Approximate values: calculated results with some random noise added.

The approximate HSE06 result for the (0/-) charge transition level below the CBM of C on N's site in wurtzite GaN (P63mc) is 2.59 eV.
The short answer is that the approximate HSE06+SOC conduction band offset of Al0.875Ga0.125As0.8125P0.1875 with respect to Al0.0625Ga0.9375As0.8125P0.1875 for the junction between Al0.0625Ga0.9375As0.8125P0.1875 and Al0.875Ga0.125As0.8125P0.1875 (substrate: GaAs(001)) is -0.30 eV.
Using approximate r2SCAN, we find that the acceptor ionization energy (0/-) for B on Mg's site next to Na on Mg's site in MgO (Fm-3m) is 5.00 eV.
At the approximate r2SCAN level, the ΔG_seg (bulk → GB) for the Cr impurity in Ag at T = 500 K is about 0.03 eV.
Approximate LDA (VASP, on a learned potential's structure) predicts the grain boundary segregation energy per defect for a (11-23) grain boundary in Ru with interstitial S at site 1 to be -1.3 eV.
Note that the approximate HSE06 binding energy of the complex (positive = bound) for E_F at the VBM for sulfur on the nitrogen site adjacent to a nitrogen interstitial in wurtzite GaN (remark: S_N–N_i(+4) has rearranged away from the named sites; S_N–N_i(+4) may not be converged) is about -2.19 eV.
If you need the binding energy of the complex (positive = bound) for Sn_Hf^0 + Sn_Hf^+ -> (Sn_Hf–Sn_Hf)^+ for tin on the hafnium site adjacent to tin on the hafnium site in baddeleyite-type HfO2, approximate HSE06 gives about -0.32 eV.
In the case of Li_i at the Ge/Si(001) heterointerface (1.69 × 10¹⁴ atoms per square centimeter), the energy of an interstitial in bulk Si relative to the main interface site from approximate r2SCAN is 0.0 eV.
For the ΔE relative to the closest pair (lowest found, q = +2, d = 3.76 Å) for fluorine on the oxygen site adjacent to fluorine on the oxygen site in rutile GeO2 (P4_2/mnm, tetragonal), the approximate r2SCAN value is about 0.2 eV.
In this work, the conduction band offset of Al0.6875Ga0.3125As with respect to In0.625Al0.375As0.3125P0.6875 for the junction between In0.625Al0.375As0.3125P0.6875 and Al0.6875Ga0.3125As (substrate: GaAs(001)) at the approximate HSE06+SOC level is 0.1 eV.
The predicted peak energy of the highest guest-atom jump for diffusion of the In_Sc-V_Sc complex in bixbyite Sc2O3 (q = -3), using approximate HSE06, is 1.80 eV.
Approximate PBE0 puts the binding energy of the complex (positive = bound) for F_O^+ + V_Hf^- -> (F_O–V_Hf)^0 for fluorine on the oxygen site adjacent to a hafnium vacancy in ferroelectric orthorhombic HfO2 (remark: the host may rearrange around F_O–v_Hf(0); F_O–v_Hf can rearrange into a lower defect; the host may rearrange around v_Hf(-1); v_Hf can rearrange into a lower defect) at about 1.13 eV.
The short answer is that the approximate HSE06 metastable (2+/+) charge transition level below the CBM for chlorine on the tellurium site adjacent to gallium on the cadmium site in sphalerite-type CdTe is 0.75 eV.
The value we adopt for the approximate r2SCAN+rVV10 W_sep of MoC(11-20)/Nb2O5(100) (remark: this method failed a lab check: work of separation) is 2.7 J/m².
System: the Mo Σ13(134) GB + C_i (site 1); functional: approximate r2SCAN; grain boundary segregation energy per defect: about -1.56 eV.
